Machine-learning estimates, not calculations

Compound & Functional & Remark & Work per unit area to separate the interface into two free surfaces [J/m^2] \\
\hline
SnSe(010) (Cmcm)/SrO(100) stack & ML-predicted r²SCAN+rVV10 & - & 0.44 \\
CoGa$_3$(001)/MgH$_2$(110) stack & ML-predicted r²SCAN+rVV10 & this method failed a lab check: work of separation & 1.55 \\
Fm-3m Au(111) on I-42m Cu2ZnGeS4(103) & ML-predicted r²SCAN+rVV10 & this method failed a lab check: work of separation & 0.89 \\
InGaAs$_2$(100) [zincblende (110)]/NaCl(100) stack & ML-predicted r²SCAN+rVV10 & - & 0.3 \\